| crystal | space group | theory | result |
|---|---|---|---|
| Mg1 Se4 Y3 | Pmmm | ML-DFT-r2SCAN | reflectance (λ = 450 nm) 10 % |
| Br5 K1 Sn2 | I4/mcm | ML-r2SCAN+rVV10 shifted to the HSE06 gap | ordinary-ray index of refraction at a wavelength of 589 nm 2.4 |
| Li2 O3 Se1 | P6_3/mmc | ML-r2SCAN shifted to the HSE06 gap | ordinary-ray index of refraction at a wavelength of 589 nm 1.8 |
| HfVCuNi2Au5 | P4/mmm | ML-DFT-r2SCAN | cohesive energy per atom 4.3 eV per atom |
| Au3 Ir1 Sb2 | Ibam | ML-DFT-r2SCAN | reflectance (λ = 450 nm) 55 % |
| Bi3 Ga1 P1 Rh1 S7 | P2_12_12_1 | ML-DFT-r2SCAN | cohesive energy per atom 3.5 eV per atom |
| Ga1 Hg1 N1 O1 | Pca2_1 | ML-DFT-r2SCAN | isochoric specific heat capacity (298 K) 0.26 J g⁻¹ K⁻¹ |
| Co3 Cu1 Fe10 Hg2 S16 | I-42m | ML-DFT-r2SCAN | solar absorptance of an opaque sample 64 % |